Machine-learning estimates, not calculations

## ferroelectric orthorhombic HfO2, I on O's site next to Re on Hf's site
estimated HSE06 results
fixed-charge binding energy for I_O(+1) + Re_Hf(+2) → I_O–Re_Hf(+3): 0.11 eV

## zinc-blende CdTe (space group F-43m), Ag_Cd substitution next to a vacant Cd site
estimated HSE06 results
equilibrium binding energy at the valence band's top: 0.37 eV

## Hf0.5Zr0.5O2 in hafnia's polar orthorhombic form, with Hf and Zr in alternate (001) planes, Se atom at an interstitial site in charge state 0
ML-r2SCAN results
long-range migration barrier: 0.93 eV

## monoclinic ZrO2, La in place of one Zr atom paired with interstitial Co
ML-predicted HSE06 results
binding energy of the 0 complex: 0.47 eV

## α-quartz SiO2, Lu_Si substitution beside F at an O site
ML-HSE06 results
binding energy (positive if they attract) (between neutral defects): 6.27 eV

## Al2O3, diffusing Au interstitials with charge +3, θ-phase
ML-r2SCAN results
hopping barrier for long-range diffusion: 1.16 eV

## bixbyite In2O3, P_O substitutional defect directly beside the Si_In substitutional defect
estimated HSE06 results
remark: shallow levels aren't counted
transition level for +2/0 relative to the VBM: 2.04 eV

## wurtzite AlN, Mg on the Al sublattice directly beside Sr at a site normally held by Al
ML-estimated HSE06 results
E_B (neutral): 0.82 eV

## zinc-blende ZnTe, V_Te-O_i pair
surrogate HSE06 results
remark: shallow levels aren't counted
transition level for +2/0 relative to the VBM: 0.93 eV

## rutile GeO2, Na_Ge substitution beside arsenic on the germanium site
ML-estimated HSE06 results
binding energy associated with As_Ge(+1) + Na_Ge(-1) → As_Ge–Na_Ge(0): 0.91 eV

## hexagonal La2O3 (space group P-3m1), complex of a single In atom replacing La and substitutional Mo on the La site at nearest-neighbour separation
ML-HSE06 results
remark: shallow levels aren't counted
CBM-referenced depth of ε(+3/+2): 2.96 eV

## Si3N4, diffusing Mn interstitials, q = +1, β-phase
ML-r2SCAN results
activation energy for migration: 0.17 eV

## InGaZnO4 (space group P2/m), La at an In site next to La replacing a Zn atom, an ordered alloy
ML-estimated HSE06 results
charge-conserving binding energy for La_In(0) + La_Zn(+1) → La_In–La_Zn(+1): 0.1 eV

## wurtzite ZnO (space group P63mc), calcium atom occupying a zinc site next to selenium on the oxygen site
surrogate HSE06 results
binding energy at E_F = the conduction band's bottom: -0.27 eV

## 3C-SiC (space group F-43m), H atom at an interstitial site beside a Ba atom occupying a Si site
ML-HSE06 results
binding energy associated with Ba_Si(-1) + H_i(+1) → Ba_Si–H_i(0): 2.18 eV

## Ga2O3 (space group C2/m), H migration by the interstitial mechanism, β-phase, charge -1
ML-predicted r2SCAN results
migration enthalpy: 1.05 eV

## rhombohedral LaAlO3, Ga(i) in the +1 charge state
ML-HSE06 results
long-range migration barrier: 0.98 eV

## α-Ge, Pt-on-Ge substitution with Zn on the Ge sublattice as its nearest neighbour
ML-HSE06 results
neutral-state association energy: 1.11 eV

## zinc-blende ZnS, F on S's site next to Si on Zn's site
surrogate HSE06 results
complex binding energy for total charge -1: 1.3 eV

## zinc-blende AlAs (space group F-43m), extra Co atom between lattice sites paired with the Cu_i defect at nearest-neighbour distance
ML-HSE06 results
binding energy with pair and constituents neutral: 1.01 eV

## wurtzite GaN, Mg_Ga-Ni_i pair
estimated HSE06 results
energy gain upon Mg_Ga(-1) + Ni_i(0) → Mg_Ga–Ni_i(-1): 0.31 eV

## fluorite CaF2, interstitial K atom and Cu on the Ca sublattice side by side
estimated HSE06 results
binding energy for all-neutral constituents: 6.81 eV

## zinc-blende InP, P vacancy paired with an extra, interstitial Ni atom
surrogate HSE06 results
remark: shallow levels aren't counted
transition level above valence band (+1/0): 0.99 eV

## silicon, interstitial Mn next to interstitial Na
ML-predicted HSE06 results
binding energy (positive if they attract) (Fermi level at mid-gap): -0.05 eV